Learned estimates of DFT results for real and hypothetical materials.

With ML-r²SCAN, we obtain for IrDy₆Se₅ (#12) a ρ(300 K) of 135 μΩ-cm.
With ML-GGA-PBEsol, we obtain for Rb3In7 (Cmmm) a ρ(300 K) of 86 μΩ-cm.
Calculations on InHf₉Y₅Te₇ (#10) with ML-r²SCAN yield a ρ(300 K) of 64 μΩ-cm.
With ML-r²SCAN, we obtain for Dy₃Al₂Si₄Ni₃Au₃ (#129) a ρ(300 K) of 21.8 μΩ-cm.